Approximate values: calculated results with some random noise added.

Method: approximate r²SCAN; property: two-dimensional migration barrier ΔEm in the (0 1 0) plane (upper limit); structure: B migration by the interstitial mechanism in HfO2 (Pca21, polar orthorhombic, charge -1); value: about 1.48 eV.
In the approximate r²SCAN description of ruthenium diffusing interstitially in zincblende ZnS (F-43m, charge state 0, unpaired electrons: 2), the barrier to long-range migration in three dimensions is 0.8 eV.
[approximate r2SCAN+rVV10 with HSE06 band edges] The valence-band edge of TeO2 above that of BN for BN/TeO2 bilayer (remark: this method failed a lab check: barrier for holes) is about 0.53 eV.
If approximate PBE0 is used for a carbon dopant on an oxygen site (C(O)) in tetragonal rutile SnO2, the resulting metastable (0/-) CTL above the VBM is about 2.16 eV.
Q: What is the approximate r²SCAN pairing energy (isolated defects minus complex) for (B(Ge)–Sb(Ge)) (q = 0) formed from B(Ge) (q = -1) + Sb(Ge) (q = +1) for the antimony-boron pair (Sb(Ge)–B(Ge)) in diamond-cubic Ge (Fd-3m)? A: about 0.47 eV.
The approximate HSE06 result for the (-/3-) CTL below the CBM of the strontium-nitrogen pair (Sr(Zr)–N(O)) in monoclinic ZrO2 (P21/c) is about 2.93 eV.
This section concerns the copper-gallium pair (Cu(i)–Ga(Si)) in low quartz (SiO2) (remark: the host may rearrange around Ga_Si–Cu_i(-2)), whose (0/2-) CTL below the CBM in approximate HSE06 is about 1.18 eV.
If you need the pairing energy (isolated defects minus complex) for neutral pair from neutral constituents for the nitrogen-silicon pair (N(i)–Si(Hf)) in monoclinic HfO2 (remark: N_i can rearrange into a lower defect), approximate HSE06 gives about 1.94 eV.
For the carbon-carbon pair (C(Al)–C(Al)) in α-Al2O3 (R-3c), we find the approximate HSE06 (4+/3+) CTL above the VBM to be 0.25 eV.
